Estimates for ideal, clean interfaces

{"formula": "orthorhombic VB(010) on tetragonal BiOBr(001)", "xc": "ML-estimated r²SCAN+rVV10", "remark": "this method failed a lab check: work of separation", "work of separation [J/m²]": 1.03}
{"formula": "P63/mmc ZrNi3(10-10) on Fm-3m LaS(100)", "xc": "ML-estimated r²SCAN+rVV10", "work of separation [J/m²]": 2.42}
{"formula": "I4/m Ti4O5(100) on Fm-3m PbSe(100)", "xc": "ML-estimated r²SCAN+rVV10", "remark": "this method failed a lab check: work of separation", "work of separation [J/m²]": 1.43}
{"formula": "Ta(110) on OsO2(101) (rutile structure)", "xc": "ML-estimated r²SCAN+rVV10", "remark": "this method has passed no lab check, and failed one on pairs that react", "work of separation [J/m²]": 4.96}
{"formula": "P63/mmc Ru(0001) on P6/mmm YSi2(11-20)", "xc": "ML-estimated r²SCAN+rVV10", "work of separation [J/m²]": 3.62}
{"formula": "Im-3m Nb(100) on Pm-3m TmAu(111)", "xc": "ML-estimated r²SCAN+rVV10", "work of separation [J/m²]": 2.93}
{"formula": "trigonal BaMg2As2(0001) on rhombohedral Bi2Te3(0001)", "xc": "ML-estimated r²SCAN+rVV10", "work of separation [J/m²]": 0.55}
{"formula": "MAX-phase Zr2InN(0001) on cubic TmAu(110)", "xc": "ML-estimated r²SCAN+rVV10", "work of separation [J/m²]": 2.97}
{"formula": "P-3m1 Ta2C(0001) on R-3m Sr3P2O8(0001)", "xc": "ML-estimated r²SCAN+rVV10", "remark": "this method failed a lab check: work of separation", "work of separation [J/m²]": 0.42}
{"formula": "tetragonal FePd(001) on orthorhombic Ru2Si(100)", "xc": "ML-estimated r²SCAN+rVV10", "work of separation [J/m²]": 5.77}
{"formula": "rutile-type IrO2(100) on cubic CaO(100)", "xc": "ML-estimated r²SCAN+rVV10", "remark": "this method failed a lab check: work of separation", "work of separation [J/m²]": 0.98}
{"formula": "trigonal Pr2O3(0001) on orthorhombic Ag2GeS3(010)", "xc": "ML-estimated r²SCAN+rVV10", "work of separation [J/m²]": 1.04}
{"formula": "tetragonal NbPd3(101) on tetragonal Mo2N(100)", "xc": "ML-estimated r²SCAN+rVV10", "work of separation [J/m²]": 4.09}
{"formula": "R-3m UO2F2(0001) on Fd-3m C(111)", "xc": "ML-estimated r²SCAN+rVV10", "work of separation [J/m²]": 1.09}
{"formula": "W5Si3-type V5Si3(100) on cubic NbO(100)", "xc": "ML-estimated r²SCAN+rVV10", "work of separation [J/m²]": 4.14}
{"formula": "CsCl-type YAg(111) on face-centered cubic Au(111)", "xc": "ML-estimated r²SCAN+rVV10", "work of separation [J/m²]": 3.21}
{"formula": "α-Co2Si(001) on orthorhombic Si2N2O(100)", "xc": "ML-estimated r²SCAN+rVV10", "remark": "this method failed a lab check: work of separation", "work of separation [J/m²]": 2.57}
{"formula": "γ-Ni(110) on cubic BaZrO3(110)", "xc": "ML-estimated r²SCAN+rVV10", "remark": "this method failed a lab check: work of separation", "work of separation [J/m²]": 1.77}
{"formula": "P42/mnm V8N(100) on Fd-3m ZrMo2(110)", "xc": "ML-estimated r²SCAN+rVV10", "work of separation [J/m²]": 4.97}
{"formula": "orthorhombic Ti6Ge5(010) on cubic LaPt2(100)", "xc": "ML-estimated r²SCAN+rVV10", "work of separation [J/m²]": 2.83}
{"formula": "trigonal CaMg2N2(0001) on cubic Xe(111)", "xc": "ML-estimated r²SCAN+rVV10", "work of separation [J/m²]": 0.19}
{"formula": "cubic ScAl3(111) on Cu3Au-type NbIr3(110)", "xc": "ML-estimated r²SCAN+rVV10", "work of separation [J/m²]": 4.81}
{"formula": "hexagonal Mo2GaC(0001) on cubic HoTe(100)", "xc": "ML-estimated r²SCAN+rVV10", "work of separation [J/m²]": 2.47}
{"formula": "Fm-3m Mg2Si(110) on P42/nmc HfO2(100)", "xc": "ML-estimated r²SCAN+rVV10", "work of separation [J/m²]": 1.51}
{"formula": "face-centered cubic Au(100) on orthorhombic PdSi(101)", "xc": "ML-estimated r²SCAN+rVV10", "work of separation [J/m²]": 2.49}
{"formula": "P-3m1 Sb2Te(0001) on F-43m ZnS(111)A", "xc": "ML-estimated r²SCAN+rVV10", "remark": "this method failed a lab check: work of separation", "work of separation [J/m²]": 0.4}
{"formula": "Al(111) bonded to SnO2-ended BaSnO3(001) (cubic perovskite type)", "xc": "ML-estimated r²SCAN+rVV10", "remark": "this method failed a lab check: a work of adhesion's change between two substrates", "work of separation [J/m²]": 2.06}
{"formula": "Pm-3m BaMoO3(100) on Pca21 Bi2MoO6(110)", "xc": "ML-estimated r²SCAN+rVV10", "remark": "this method failed a lab check: work of separation", "work of separation [J/m²]": 1.51}
{"formula": "CsCl-type TiRe(100) on bct In(101)", "xc": "ML-estimated r²SCAN+rVV10", "work of separation [J/m²]": 3.43}
{"formula": "FeB-type TiB(101) on hexagonal AlN(10-10)", "xc": "ML-estimated r²SCAN+rVV10", "remark": "this method failed a lab check: work of separation", "work of separation [J/m²]": 3.16}
{"formula": "bct In(101) on tetragonal Zr2Ni(110)", "xc": "ML-estimated r²SCAN+rVV10", "work of separation [J/m²]": 2.9}
{"formula": "P6/mmm YB2(11-20) on I4/mcm Pt3Ge(112)", "xc": "ML-estimated r²SCAN+rVV10", "work of separation [J/m²]": 4.59}